Estimates from a network trained on simulations for real and hypothetical materials (not first-principles results)

Co2FeRh3Sb2 (No. 115), (112) face
functional: ML-r2SCAN
work function φ: 4.58 eV

Pt2Hf (No. 225), (110) face
functional: ML-r2SCAN
work function φ: 4.37 eV

Cs3KTh2Se6 (No. 12), (001) face
functional: ML-r²SCAN+rVV10
ionization energy: 2.37 eV

β-Al0.5Ga1.5O3/β-Al0.25In0.25Ga1.5O3, strained to β-In0.25Ga1.75O3 (−201)
functional: an ML model of a dielectric-dependent hybrid+SOC
remark: this method failed a lab check
conduction band discontinuity ΔE_c (positive if higher in β-Al0.25In0.25Ga1.5O3): -0.17 eV

TiAl(101) coating on fluorite-structured PbF2(111)
functional: ML-r²SCAN+rVV10
remark: this method failed a lab check
work of separation: 1.32 J m-2

ZnTiO3(0001) (R-3) covered by Re(10-11) (P63/mmc)
functional: ML-r²SCAN+rVV10 with HSE06 band edges
remark: this method failed a lab check
Φ_Bn: 0.98 eV

Ca2AuN (R-3m)
functional: ML-TASK
predicted E_g: 1.21 eV

CuZn(110) coating on rock salt-structured CaO(001)
functional: ML-r²SCAN+rVV10 with HSE06 band edges
Φ_Bn: 2.93 eV

amorphous 90.7HfO2–9.3B2O3 (mol%)
functional: ML-r2SCAN
remark: a learned potential made the glass
static dielectric constant: 16.7

ZrO2 (Pca21), Al on Zr's site, in the growth that favours it most
functional: ML-r²SCAN with HSE06 band edges
remark: further charges may be stable
E_form (E_F at midgap): 1.09 eV

amorphous As24Ga13Te63
functional: ML-r²SCAN+D3
remark: a learned potential made the glass
predicted energy gap excluding band tails: 1.00 eV

Ce3Y5N8 (Cmce)
functional: ML-r2SCAN
modulus of rigidity: 100 GPa

Sr2IrGe (R3)
functional: ML-r2SCAN
bulk modulus: 47.4 GPa

K2SnAs2 (No. 72), As_i
functional: ML-HSE06
remark: further charges may be stable
ε(-/0) − E_v: 0.89 eV

Ba4Y2Cu7B15 (No. 65)
functional: ML-HSE06
predicted E_g: 0.00 eV

Mn2AlSn2PbF12 (No. 176)
functional: ML-r²SCAN+U
formation energy: -2.88 eV per atom